Estimated by a model fitted to DFT

monoclinic hafnium(IV) oxide, Na_Hf–Beᵢ pair by ML-estimated HSE → binding energy (positive if they attract) (Fermi level at the host's own trapped hole's level) -0.02 eV